Wherever a method is named below, the value is a machine-learned estimate of what it would give, not a calculation or measurement. Some random noise has been added.

When B on Hf's site next to Ta on Si's site in HfSiO4 (I41/amd) is treated with ML-DFT-HSE06, the binding energy of the complex (neutral defects, positive means attraction) is 5.5 eV.
ML-DFT-HSE06 | Au_La–Ru_i in hexagonal lanthanum oxide | complex binding energy (neutral defects, positive means attraction) | 4.7 eV
For a defect pair of a substitutional tin impurity and the sodium interstitial (Sn_C–Na_i) in cubic C (carbon) (Fd-3m), we find the ML-DFT-HSE06 Eb (neutral defects, positive means attraction) to be about -0.09 eV.
System: the tantalum-aluminum pair (Ta<sub>i</sub>–Al<sub>Ga</sub>) in zinc-blende AsGa (F-43m, cubic); functional: ML-DFT-HSE06; binding energy (positive if they attract) (between neutral defects): 0.6 eV.
We consider interstitial vanadium adjacent to an O vacancy in alpha-quartz silicon(IV) oxide, for which the ML-DFT-HSE06 Eb (neutral pair from neutral constituents, isolated defects minus complex) is 2.7 eV.
